At the ML-HSE06 level, the Mn_Bi defect in strontium bismuth oxide (SrBi₂O₄) (space group C2/m, no. 12) (remark: further charges may be stable) shows a (0/-1) thermodynamic transition level above the valence band edge of 2.09 eV. According to ML-HSE06, the Cl_O defect in lutetium oxide (LuO₂) (space group P3̄m1, no. 164) (remark: further charges may be stable) has a (0/-1) thermodynamic transition level above the valence band edge of 2.51 eV. According to ML-r²SCAN, the N_O defect in magnesium oxide (MgO) (space group Fm3̄m, no. 225) (remark: further charges may be stable) has a (0/-1) thermodynamic transition level above the valence band edge of 2.51 eV. According to ML-HSE06, the N_O defect in Ag₂VO₆As (space group P1̄, no. 2) (remark: further charges may be stable) has a (0/-1) thermodynamic transition level above the valence band edge of 1.39 eV. At the ML-HSE06 level, the C_P defect in zinc phosphide (ZnP₄) (space group P4₁2₁2, no. 92) (remark: further charges may be stable) shows a (0/-1) thermodynamic transition level above the valence band edge of 0.30 eV. According to ML-DD-RSH-CAM, S on O's site in BaLa2ZnO5 (space group I4/mcm) (remark: further charges may be stable) has a (0/-1) thermodynamic transition level above the valence band edge of 5.27 eV. At the ML-r2SCAN with HSE06 band edges level, the V_P defect in AlGaAsP (space group I2₁2₁2₁, no. 24) (remark: further charges may be stable) shows a (0/-1) thermodynamic transition level above the valence band edge of 1.20 eV. At the ML-HSE06 level, the As_Se defect in gallium selenide (GaSe) (space group P6₃/mmc, no. 194) (remark: further charges may be stable) shows a (0/-1) thermodynamic transition level above the valence band edge of 0.13 eV. At the ML-HSE06 level, the As_S defect in wurtz-stannite CdLi₂SiS₄ (remark: further charges may be stable) shows a (0/-1) thermodynamic transition level above the valence band edge of 1.91 eV. At the ML-HSE06 level, the Ca_Mg defect in calcium magnesium zinc oxide (Ca₇MgZn₈O₁₆) (space group P1, no. 1) (remark: further charges may be stable) shows a (0/-1) thermodynamic transition level above the valence band edge of 4.13 eV. At the ML-r2SCAN with HSE06 band edges level, interstitial N in Cs2RbFeSiC8N10 (space group P21/c) (remark: further charges may be stable) shows a (0/-1) thermodynamic transition level above the valence band edge of 2.13 eV. At the ML-r2SCAN with HSE06 band edges level, the Sn_Na defect in sodium tin selenide (Na₂SnSe₂) (space group Cmc2₁, no. 36) (remark: further charges may be stable) shows a (0/-1) thermodynamic transition level above the valence band edge of 1.46 eV. At the ML-r2SCAN+rVV10 with HSE06 band edges level, P on Se's site in W7MoSe16 (space group P-6m2) (remark: further charges may be stable) shows a (0/-1) thermodynamic transition level above the valence band edge of 0.12 eV. At the ML-DD-RSH-CAM level, the Li_Zn defect in Zn₂SiO₄ (space group Pnma, no. 62) (remark: further charges may be stable) shows a (0/-1) thermodynamic transition level above the valence band edge of 2.50 eV. At the ML-HSE06 level, the Ni_Bi defect in BiBaBS₄ (space group C2/m, no. 12) (remark: further charges may be stable) shows a (0/-1) thermodynamic transition level above the valence band edge of 0.49 eV. At the ML-r2SCAN with HSE06 band edges level, S vacancy in Cu2HgTiS4 (space group P1) (remark: further charges may be stable) shows a (0/-1) thermodynamic transition level above the valence band edge of 1.44 eV. According to ML-HSE06, the V_Se defect in Mg₅TeSe₃S (space group P3m1, no. 156) (remark: further charges may be stable) has a (0/-1) thermodynamic transition level above the valence band edge of 2.08 eV. At the ML-r2SCAN with HSE06 band edges level, the Cdᵢ defect in cadmium strontium oxide (CdSrO₂) (space group Pna2₁, no. 33) (remark: further charges may be stable) shows a (0/-1) thermodynamic transition level above the valence band edge of 2.86 eV. According to ML-r2SCAN with HSE06 band edges, the Nb_Ba defect in barium niobium nitride (Ba₂NbN₃) (space group C2/c, no. 15) (remark: further charges may be stable) has a (0/-1) thermodynamic transition level above the valence band edge of 2.81 eV. At the ML-r2SCAN+rVV10 with HSE06 band edges level, Li on Mg's site in Mg2TeSe (space group P3m1) (remark: further charges may be stable) shows a (0/-1) thermodynamic transition level above the valence band edge of 0.64 eV. At the ML-DD-RSH-CAM level, the Ta_In defect in zinc indium tantalum nitride (Zn₂InTaN₄) (space group Pmn2₁, no. 31) (remark: further charges may be stable) shows a (0/-1) thermodynamic transition level above the valence band edge of 3.50 eV. According to ML-DD-RSH-CAM, the N_S defect in AlCdSbS (space group R3m, no. 160) (remark: further charges may be stable) has a (0/-1) thermodynamic transition level above the valence band edge of 0.04 eV. According to ML-r2SCAN with HSE06 band edges, the Mg_Sc defect in scandium gallium oxide (Sc₃GaO₆) (space group R3̄, no. 148) (remark: further charges may be stable) has a (0/-1) thermodynamic transition level above the valence band edge of 1.04 eV. At the ML-r2SCAN with HSE06 band edges level, the C_F defect in NaGaPO₄F (space group C2/c, no. 15) (remark: further charges may be stable) shows a (0/-1) thermodynamic transition level above the valence band edge of 3.32 eV.